Machine-learning estimates, not calculations

monoclinic HfO2, Be atom at an interstitial site paired with a F_i interstitial
functional: ML-HSE06
binding energy of the neutral pair: 3.32 eV

wurtzite GaN, Mg_Ga-H_i pair
functional: estimated HSE06
binding energy for E_F pinned at the valence band's top: 0.98 eV

3C-SiC, Ag-on-C substitution next to the Be-on-C substitution
functional: estimated HSE06
E_B (neutral): 2.28 eV

theta-Al2O3 in C2/m, one Co atom in an interstitial position next to Mg substituting for Al
functional: ML-predicted HSE06
energy gain upon Mg_Al(-1) + Co_i(+2) → Mg_Al–Co_i(+1): 1.41 eV

monoclinic ZrO2, nearest-neighbor pair of Sb at a Zr site and substitutional Li on the Zr sublattice
functional: ML-HSE06
binding energy (positive if they attract) (Li_Zr(0) + Sb_Zr(+1) → Li_Zr–Sb_Zr(+1)): 0.37 eV

wurtzite AlN, Mg substituting for Al next to the N_i defect
functional: estimated HSE06
binding energy (positive if they attract) (Mg_Al(-1) + N_i(0) → Mg_Al–N_i(-1)): 0.39 eV